Approximate values from a learned model for materials that may not exist (not calculations):

Co₁₂La₄S₃Se [R3m] by ML-DFT (r2SCAN) => interband contribution to ε_2 at 5 eV 7.37